Estimates, from a fitted model

# ML-estimated unit-cell parameter c [angstroms]; ML-estimated characteristic Debye temperature [K]
Cs$_{0.08}$K$_{0.92}$Ca$_{9}$CoP$_{7}$O$_{28}$ (R3c): 14.38 528
Ga6 Ge3 Nd2 (P-62m): 5.40 280
Fe1 Ti2 (P6$_{3}$/mmc): 6.19 432
Co2 O6 Pr1 Sr1 (P4/mmm): 8.19 463
Mg1 Pd1 Sn4 (I4/mcm): 9.26 233
Li2CoGe (I-42d): 5.48 396
B1 Ba1 Bi1 F2 O3 (P6$_{3}$/m): 7.34 298
Fe1 Nb4 O8 (P6$_{3}$/mmc): 9.92 489
Fe3 O9 Sr4 (P3): 11.58 414
Eu2 Ir7 P6 (P-42$_{1}$m): 5.17 264
Co$_{2.34}$Ni$_{0.66}$Sn$_{2}$S$_{2}$ (R-3m): 14.19 338
LaNi$_{0.7728}$Pt$_{0.0672}$Bi$_{2.04}$ (P4/nmm): 10.03 189
Ge6 Sc1 (P4/nbm): 8.88 350
CeGaAs (I41md): 11.82 271
Sr3CaTa2O9 (P63/mmc): 10.48 417
Bi1 Sn2 Te4 (R-3m): 41.59 163
Ca1 Rh6 Sb4 (P-6m2): 4.319 286
Ba$_{0.64}$Eu$_{0.36}$ZrO$_{3}$ (I4/mcm): 10.80 467
Na1.9Rb0.1Eu1.86Nb3O10 (I4/mmm): 17.97 439
Ce1 Lu2 Si2 (I4/mmm): 9.36 259
As3 Er1 Pd7 (I4$_{1}$/amd): 6.46 225
CeGaSi0.21Ge0.79 (I41md): 15.55 330
Ag1 Dy1 Li1 (P-62m): 4.673 184
S4 Sn3 (P6$_{3}$/m): 9.15 215
B1 Ge3 Nb5 (P6$_{3}$/mcm): 5.30 467
SbTeIO3 (P4/nmm): 9.60 191
Lu1 Mo1 O4 (I4$_{1}$/amd): 7.44 408
Er$_{0.4}$La$_{0.6}$FeAu$_{3}$ (P6$_{3}$/mmc): 8.50 184
HoCrSn (P-62m): 6.22 244
GdAl$_{8}$Fe$_{3.26}$Pd$_{0.7}$ (I4/mmm): 5.69 472
Ba7 Er1 La1 (P6$_{3}$/mmc): 13.23 112
In1 La3 Mg1 Se7 (P6$_{3}$): 6.86 224